Estimated by a model fitted to DFT

{"compound": "cubic NbC(100)/tetragonal Bi₂O₂Se(103)", "method": "ML-predicted r²SCAN+rVV10", "remark": "this method failed a lab check: work of separation", "work of separation [J m⁻²]": 1.1}
{"compound": "Fm-3m Al(111) on Cmc21 Gd3GaO6(110)", "method": "ML-predicted r²SCAN+rVV10", "remark": "this method failed a lab check: work of separation", "work of separation [J m⁻²]": 0.95}
{"compound": "monoclinic AlWO₄(201̄)/rhombohedral Ag₃AsSe₃(112̄0)", "method": "ML-predicted r²SCAN+rVV10", "work of separation [J m⁻²]": 0.38}
{"compound": "hexagonal WC(101̄1)/tetragonal Sn(101)", "method": "ML-predicted r²SCAN+rVV10", "work of separation [J m⁻²]": 2.65}
{"compound": "cubic NbO(100)/hexagonal Mg(101̄1)", "method": "ML-predicted r²SCAN+rVV10", "work of separation [J m⁻²]": 2.25}
{"compound": "MoSi2-type TaNi₂(001)/fcc Cu(100)", "method": "ML-predicted r²SCAN+rVV10", "work of separation [J m⁻²]": 3.79}
{"compound": "rhombohedral Bi₃Se₄(0001)/wurtz-kesterite Ag₂ZnSiS₄(010)", "method": "ML-predicted r²SCAN+rVV10", "remark": "this method failed a lab check: work of separation", "work of separation [J m⁻²]": 0.29}
{"compound": "MAX-phase Ti₂AlN(101̄0)/hexagonal Zr(101̄0)", "method": "ML-predicted r²SCAN+rVV10", "work of separation [J m⁻²]": 2.83}
{"compound": "cubic La(111)/tetragonal Ta₂Se(001)", "method": "ML-predicted r²SCAN+rVV10", "work of separation [J m⁻²]": 1.58}
{"compound": "cubic TiIr₃(111)/tetragonal MoO₂(100)", "method": "ML-predicted r²SCAN+rVV10", "work of separation [J m⁻²]": 2.72}
{"compound": "Fm-3m Al(111) on Pbcn Mo2C(111)", "method": "ML-predicted r²SCAN+rVV10", "work of separation [J m⁻²]": 3.85}
{"compound": "trigonal Ti₂O(011̄1)/tetragonal Ti₅Se₄(110)", "method": "ML-predicted r²SCAN+rVV10", "work of separation [J m⁻²]": 1.78}